Provenance: each value below was estimated by a machine-learned model emulating the named method, and none was calculated or measured. Some random noise has been added.

System: a complex of a substitutional Se atom and a substitutional Y atom in diamond-cubic germanium (Fd-3m); functional: estimated HSE06; binding energy E<sub>b</sub> for neutral pair from neutral constituents (> 0 is attractive): about 2.4 eV.
The estimated HSE06 prediction for the binding energy for neutral defects (isolated defects minus complex) of an interstitial vanadium atom adjacent to strontium at a substitutional site in diamond cubic Si is about 2.4 eV.
Question: For the (Nb_i–Y_Si) defect complex in Si (elemental silicon), what is the pair binding energy (energy cost of separating the pair) for neutral pair from neutral constituents in estimated HSE06? Answer: about 2.50 eV.
In estimated HSE06, the binding energy (positive if they attract) (between neutral defects) associated with Re$_\text{Ge}$–Ba$_\text{Si}$ in zinc-blende SiGe (F$\bar{4}$3m, cubic, ordered alloy) is 1.5 eV.
Result for a substitutional calcium impurity complexed with a substitutional phosphorus impurity (CaSi–PSi) in Si, estimated HSE06 level, pair binding energy (isolated defects minus complex) for neutral defects: 1.9 eV.
Modelling the vacancy-centred ZnAs2V cluster in diamond-cubic germanium with estimated HSE06, one finds that the total binding energy (fully separated minus clustered, neutral charge states throughout) is about 3.9 eV.
Within estimated HSE06, the overall cluster binding energy (all species neutral, positive when more stable than the fully separated parts) for a vacancy whose nearest neighbours include one Mg and two Ga in germanium (Ge) comes to about 2.9 eV.
The complex binding energy for neutral defects (positive = bound) that estimated HSE06 assigns to P on Si's site next to interstitial S in diamond cubic Si (Fd-3m) is 0.5 eV.
